Machine-learning estimates, not calculations

{"formula": "orthorhombic FeAl6(100) on a cubic YbHg(110) substrate", "xc": "ML-estimated r²SCAN+rVV10", "ideal work of separation (W_sep) [J/m²]": 2.15}